Estimated by a model fitted to DFT

wurtzite BeO (P63mc), migration of the Se_O–V_O pair, 2+ charge state / surrogate HSE / migration barrier 3.41 eV
monoclinic ZrO2 (P21/c), Mo_i migration, neutral charge state / ML-estimated r²SCAN / migration barrier 2.67 eV
diamond-cubic Ge (Fd-3m), Ti_i migration, 4+ charge state / ML-estimated HSE / migration barrier 1.16 eV
zinc-blende ZnTe (F-43m), As_i migration, 1- charge state / ML-r²SCAN / migration barrier 0.58 eV
rock-salt ZrN (Fm-3m), migration of the Cr_Zr–V_Zr pair / estimated r²SCAN / migration barrier 3.73 eV
hexagonal La2O3 (P-3m1), Sr_i migration, 2+ charge state / ML-estimated r²SCAN / migration barrier 1.44 eV
Si (Fd-3m), Cu migration by the vacancy mechanism, diamond-cubic, on Si's site, paired with a vacancy of Si, charge -1 / ML-estimated r²SCAN / migration barrier 1.29 eV
fcc Rh (Fm-3m), migration of the Ga_Rh–V_Rh pair / estimated r²SCAN / migration barrier 1.76 eV
cuprite Cu2O (Pn-3m), Ge_i migration, 4+ charge state / ML-estimated r²SCAN / migration barrier 0.99 eV
NiSi (Pnma), Sb migration by the vacancy mechanism, orthorhombic, on Si's site, paired with a vacancy of Si / surrogate r²SCAN / migration barrier 1.77 eV
bcc Ta (Im-3m), migration of the B_Ta–V_Ta pair / ML-predicted r²SCAN / migration barrier 1.32 eV
corundum Al2O3 (R-3c), migration of the I_O–V_O pair, 1+ charge state / ML-predicted r²SCAN / migration barrier 4.57 eV
YF3 (Pnma), W migration by the interstitial mechanism, orthorhombic, charge +6 / surrogate r²SCAN / migration barrier 2.7 eV
rutile GeO2 (P42/mnm), Co_i migration, 2+ charge state / ML-predicted r²SCAN / migration barrier 0.42 eV
AlN (P63mc), Ta migration by the interstitial mechanism, wurtzite, charge +1 / surrogate r²SCAN / migration barrier 1.89 eV
SiC (P63mc), In migration by the vacancy mechanism, 4H, on C's site, paired with a vacancy of C, charge -2 / ML-estimated r²SCAN / migration barrier 4.73 eV
zinc-blende CdTe (F-43m), migration of the O_Te–V_Te pair, 1+ charge state / ML-predicted r²SCAN / migration barrier 1.53 eV
rhombohedral LaAlO3 (R-3c), Ge_i migration, neutral charge state / ML-r²SCAN / migration barrier 1.05 eV
ordered zinc-blende SiGe (F-43m), Sn_i migration, 1- charge state / ML-predicted HSE / migration barrier 1.12 eV
wurtzite ZnO (P63mc), Pt_i migration, 2+ charge state / ML-predicted HSE / migration barrier 1.3 eV
SnO2 (P42/mnm), As migration by the interstitial mechanism, rutile, charge +1 / surrogate r²SCAN / migration barrier 0.82 eV
zinc-blende GaSb (F-43m), migration of the Sn_Ga–V_Ga pair, 1- charge state / ML-estimated r²SCAN / migration barrier 1.73 eV
BN (P63/mmc), Cr migration by the interstitial mechanism, hexagonal, charge +2 / estimated HSE / migration barrier 0.46 eV
zinc-blende GaP (F-43m), migration of the Be_Ga–V_Ga pair, 4- charge state / ML-HSE / migration barrier 2.12 eV
zinc-blende AlAs (F-43m), migration of the Ca_Al–V_Al pair, 4- charge state / ML-predicted r²SCAN / migration barrier 2.11 eV
bixbyite Sc2O3 (Ia-3), Sr_i migration, 2+ charge state / estimated HSE / migration barrier 1.97 eV
zinc-blende InP (F-43m), Ge_i migration, neutral charge state / ML-estimated r²SCAN / migration barrier 0.81 eV
orthorhombic Si2N2O (Cmc21), Se_i migration, 2- charge state / estimated r²SCAN / migration barrier 0.92 eV
C54 TiSi2 (Fddd), migration of the Te_Si–V_Si pair / surrogate r²SCAN / migration barrier 1.15 eV
tetragonal SrTiO3 (I4/mcm), Te_i migration, 2+ charge state / ML-r²SCAN / migration barrier 1.15 eV
zinc-blende GaAs (F-43m), migration of the F_As–V_As pair, 1- charge state / ML-estimated r²SCAN / migration barrier 2.58 eV
Ga2O3 (C2/m), As migration by the vacancy mechanism, β-phase, on Ga's site, paired with a vacancy of Ga, charge -1 / estimated r²SCAN / migration barrier 3.14 eV